Estimates for ideal, clean interfaces

Ba₂ZnSb₂ (010) [Ibam]/BaSe₃ (100) [P4̄2₁m] interface by ML-estimated r²SCAN+rVV10 → work of separation W_sep 0.73 J m⁻²
Al (111) [Fm3̄m]/Ba₂OTe (001) [P4/nmm] interface by ML-estimated r²SCAN+rVV10 (remark: this method failed a lab check: work of separation) → work of separation W_sep 0.5 J m⁻²
Fm-3m Au(100) on P42/mnm MgSb2O6(001) by ML-estimated r²SCAN+rVV10 (remark: this method failed a lab check: work of separation) → work of separation W_sep 1.37 J m⁻²
TiN (001) on top of MoO₂ (1̄01) (tugarinovite type) by ML-estimated r²SCAN+rVV10 (remark: this method has passed no lab check, and failed one on pairs that react) → work of separation W_sep 2.02 J m⁻²
WSi₂ (101) [I4/mmm]/ScAl₃ (100) [Pm3̄m] interface by ML-estimated r²SCAN+rVV10 → work of separation W_sep 2.84 J m⁻²
Mg₃Sb₂ (0001) [P3̄m1]/Sn₂S₃ (001) [Pnma] interface by ML-estimated r²SCAN+rVV10 → work of separation W_sep 0.67 J m⁻²
AuSn (0001) [P6₃/mmc]/BaO₂H₂ (001) [P2₁/c] interface by ML-estimated r²SCAN+rVV10 (remark: this method failed a lab check: work of separation) → work of separation W_sep 0.56 J m⁻²
Fm-3m SrO(100) on Fd-3m Ca2Ta2O7(100) by ML-estimated r²SCAN+rVV10 → work of separation W_sep 1.18 J m⁻²
Fd-3m LuIr2(111) on Fm-3m La(110) by ML-estimated r²SCAN+rVV10 → work of separation W_sep 3.52 J m⁻²
TiN (100) [Fm3̄m]/Ti₂O (011̄1) [P3̄m1] interface by ML-estimated r²SCAN+rVV10 → work of separation W_sep 2.39 J m⁻²
LuRh₂ (110) [Fd3̄m]/MnBi (101̄0) [P6₃/mmc] interface by ML-estimated r²SCAN+rVV10 → work of separation W_sep 2.6 J m⁻²
LiZn (111) [Fd3̄m]/W (111) [Im3̄m] interface by ML-estimated r²SCAN+rVV10 → work of separation W_sep 3.67 J m⁻²